Machine-learning estimates, not calculations

According to ML-estimated r2SCAN, Sb migration by the interstitial mechanism in LaAlO3 in R-3c (rhombohedral, charge +5) has a rate-limiting migration barrier of 2.82 eV.
According to surrogate HSE06, vacancy-mediated As_Si (V_Si partner) with charge -1 in 3C-SiC has a migration barrier of 4.19 eV.
According to ML-estimated r2SCAN, interstitial sulfur diffusion in GeO2 in P42/mnm (rutile, charge 0) has an activation energy for migration of 0.96 eV.
At the ML-estimated HSE06 level, the +1 state of the interstitial Ti atom in HfO2 (polar orthorhombic) shows an energy barrier for diffusion (excluding formation) of 2.77 eV.
At the estimated HSE06 level, diffusing Ru interstitials [0] in wurtzite BeO shows a migration enthalpy of 1.08 eV.
According to ML-estimated r2SCAN, Sb on Ti moving with a neighbouring V_Ti in rock-salt TiN has a rate-limiting migration barrier of 3.79 eV.
According to ML-estimated HSE06, the interstitial I atom [-1] in MoS2 (bulk 2H) has a migration barrier of 1.08 eV.
According to ML-estimated r2SCAN, vacancy-assisted Au on Ta sites (with V_Ta) in rock-salt TaC has a rate-limiting migration barrier of 4.27 eV.
At the surrogate r2SCAN level, Cu(Zn) diffusing via V(Zn) in the -3 charge state in zinc-blende ZnTe shows a hopping barrier for long-range diffusion of 1.28 eV.
According to ML-r2SCAN, Ni migration by the interstitial mechanism in Ge in Fd-3m (diamond-cubic, charge +2) has an energy barrier for diffusion (excluding formation) of 0.42 eV.
At the estimated HSE06 level, I_O bound to a nearest-neighbour O vacancy carrying total charge -1 in La2O3 (hexagonal) shows a kinetic barrier to long-range diffusion of 3.32 eV.
At the surrogate r2SCAN level, interstitial S atoms [+2] in zircon, ZrSiO4 shows an energy barrier for diffusion (excluding formation) of 1.33 eV.
According to surrogate r2SCAN, barium migration by the interstitial mechanism in Si in Fd-3m (diamond-cubic, charge +2) has a migration barrier of 1.37 eV.
According to ML-estimated r2SCAN, the Co interstitial in charge state +2 in Sc2O3 (bixbyite) has a migration energy of 1.3 eV.
At the ML-predicted r2SCAN level, interstitial Mo in the +2 charge state in TiO2 in I41/amd (anatase) shows an energy barrier for diffusion (excluding formation) of 1.5 eV.
At the ML-predicted r2SCAN level, mobile interstitial Ge in the +2 charge state in HfSiO4 (zircon-type) shows an energy barrier for diffusion (excluding formation) of 0.78 eV.
According to surrogate HSE06, interstitial Ru diffusion in Si2N2O in Cmc21 (orthorhombic, charge +1) has a migration barrier of 0.66 eV.
At the ML-estimated r2SCAN level, In interstitial with charge +1 in rhombohedral LiTaO3 shows a migration barrier of 1.16 eV.
According to surrogate r2SCAN, interstitial Ge carrying total charge +2 in GaP (zinc-blende) has a migration barrier of 1.31 eV.
At the surrogate HSE06 level, S on F moving with a neighbouring V_F in charge state 0 in CaF2 (fluorite-type) shows an activation energy for migration of 1.8 eV.
At the estimated r2SCAN level, Y_Mo bound to a nearest-neighbour Mo vacancy in Mo (bcc) shows a migration barrier of 1.59 eV.
At the estimated HSE06 level, mobile interstitial Ru in charge state 0 in In0.5Ga0.5As, with In and Ga in alternate (001) planes (the real alloy is mostly random) shows a migration barrier of 0.64 eV.
At the ML-r2SCAN level, Se_O–V_O pair, q = 0 in bixbyite Y2O3 shows a hopping barrier for long-range diffusion of 2.79 eV.
At the surrogate r2SCAN level, mobile interstitial W, q = +3 in ZrO2 (tetragonal) shows a kinetic barrier to long-range diffusion of 2.39 eV.
At the ML-estimated r2SCAN level, K migration by the interstitial mechanism in BN in F-43m (zinc-blende, charge +1) shows a migration energy of 1.68 eV.
According to ML-predicted r2SCAN, In atom at an interstitial site carrying total charge +1 in SnO (tetragonal) has a kinetic barrier to long-range diffusion of 0.65 eV.
At the surrogate r2SCAN level, B on N moving with a neighbouring V_N in ZrN (rock-salt) shows a migration enthalpy of 4.06 eV.
According to ML-HSE06, the Ge interstitial carrying total charge -2 in SiO2 in P3221 (α-quartz) has a migration enthalpy of 0.93 eV.
At the ML-predicted r2SCAN level, interstitial Hf in charge state +4 in WS2 (bulk 2H) shows a long-range migration barrier of 1.58 eV.
According to surrogate HSE06, O on interstitial sites carrying total charge 0 in AlAs in F-43m (zinc-blende) has a hopping barrier for long-range diffusion of 2.2 eV.
At the surrogate r2SCAN level, Te_O bound to a nearest-neighbour O vacancy [+2] in SrTiO3 (tetragonal) shows a rate-limiting migration barrier of 2.25 eV.
According to ML-r2SCAN, the Ge interstitial with charge 0 in bixbyite In2O3 has an activation energy for migration of 1.18 eV.